Surrogate-model predictions

compound  theory  remark  ideal work of separation [J m⁻²]
CaCO3(0001) with a Na3As(10-10) overlayer  ML-r²SCAN+rVV10  -  0.8
MgGeP2(110) with an OsAs2(010) overlayer  ML-r²SCAN+rVV10  -  1.8
ThCu2P2(10-11) with a KTbS2(0001) overlayer  ML-r²SCAN+rVV10  -  0.5
ZrS3(001) with a Rb2PtCl6(110) overlayer  ML-r²SCAN+rVV10  -  0.2
R-3m Y2C(10-14) on P42/mnm V8N(100)  ML-r²SCAN+rVV10  -  2.9
RbTmS2(10-14) with a CuAu(001) overlayer  ML-r²SCAN+rVV10  this method failed a lab check: work of separation  1.4
Ce(111) coating on Nb2O5(111) (B-type pentoxide structure)  ML-r²SCAN+rVV10  this method failed a lab check: a work of adhesion's change between two substrates  2.8
CoB(210) with a NdCd(100) overlayer  ML-r²SCAN+rVV10  -  3.7
RbCaF3(110) with a K2Pt(110) overlayer  ML-r²SCAN+rVV10  -  0.6
YNiBi(100) with a TiW(100) [bcc (100)] overlayer  ML-r²SCAN+rVV10  this method failed a lab check: work of separation  2.8
CuPd(110) coating on ZrC(001) (rock salt structure)  ML-r²SCAN+rVV10  this method has passed no lab check, and failed one on pairs that react  2.8
Au(111) coating on Sr-terminated SrZrO3(101) (orthorhombic perovskite structure)  ML-r²SCAN+rVV10  this method failed a lab check: a work of adhesion's change between two substrates  0.9
Fm-3m Ag(111) on I-42d CuAlS2(110)  ML-r²SCAN+rVV10  this method failed a lab check: work of separation  0.9
BaO2(001) with a RbNdS2(10-11) overlayer  ML-r²SCAN+rVV10  -  0.3
GaAs(110) with a NiB(110) overlayer  ML-r²SCAN+rVV10  this method failed a lab check: work of separation  1.9
Cu3Al(001) with a PdCu3(100) overlayer  ML-r²SCAN+rVV10  -  3.5
Ca(100) with an YB12(100) overlayer  ML-r²SCAN+rVV10  -  2.6
Pm-3m HoTl(110) on I4/mmm BaO2(001)  ML-r²SCAN+rVV10  this method failed a lab check: work of separation  3.6
cubic PbTiO3(110) with a NbIr(100) overlayer  ML-r²SCAN+rVV10  this method failed a lab check: work of separation  3.3
Pt(111) with a Ta5Si3(101) overlayer  ML-r²SCAN+rVV10  -  5.2
ScPO4(110) with a CaTe(100) overlayer  ML-r²SCAN+rVV10  -  0.4
P42/mnm IrO2(110) on Cmce Ba2PdF6(100)  ML-r²SCAN+rVV10  this method failed a lab check: work of separation  2.2
TiNiSn(110) with an AgInSe2(110) overlayer  ML-r²SCAN+rVV10  -  2
SrBiO3(10-1) with a Mo(110) overlayer  ML-r²SCAN+rVV10  this method failed a lab check: work of separation  3.6